ML-HSE06 predicts that MgCo5O9 (P-1, no. 2) has a formation energy of -1.38 eV per atom.

ML-HSE06 + spin-orbit coupling gives In0.6875Al0.3125As0.8125P0.1875/GaAsSb (Sb fraction 0.25) grown on InP(001) (remark: this method failed a lab check) a conduction band offset of GaAs0.75Sb0.25 with respect to In0.6875Al0.3125As0.8125P0.1875 of -0.08 eV.

ML-r2SCAN+rVV10 gives C2/m Nb2Se(100) on Pm-3m YPt3(111) (remark: this method failed a lab check) a work of separation of 2.54 J m-2.

ML-r2SCAN+rVV10 gives Ba2AgAu3Sb4 (P-4m2, no. 115) a B0 of 69 GPa.